## ZrSiSe–1L-PtS2 interface
ML-r2SCAN+rVV10 results
rigid work of separation: 0.28 J/m2

## Ru(10-10)–1L-MoS2 interface
ML-r2SCAN+rVV10 results
rigid work of separation: 1.84 J/m2

## ZrSiS–1L-WS2 interface
ML-r2SCAN+rVV10 results
rigid work of separation: 0.30 J/m2

## Al(111)–1L-phosphorene interface
ML-r2SCAN+rVV10 results
rigid work of separation: 0.70 J/m2

## monolayer BiOI on Cd(10-10)
ML-r2SCAN+rVV10 results
rigid work of separation: 0.30 J/m2

## monolayer Sb2Te3 on Fe(110)
ML-r2SCAN+rVV10 results
rigid work of separation: 2.26 J/m2

## TaS2–1L-SnO interface
ML-r2SCAN+rVV10 results
rigid work of separation: 0.26 J/m2

## monolayer arsenene on Au(111)
ML-r2SCAN+rVV10 results
rigid work of separation: 0.85 J/m2